Surrogate-model predictions (not calculations).

We ran ML-r2SCAN with HSE06 band edges on As on Se's site in PtGeSe (Pca21) (remark: further charges may be stable) and found that its (+1/0) level relative to the valence band maximum is 0.1 eV.
When a cubic AlSb(111)B/cubic CaS(100) junction is calculated with ML-r2SCAN+rVV10 with HSE06 band edges, the valence-band edge of AlSb above that of CaS is 2.1 eV.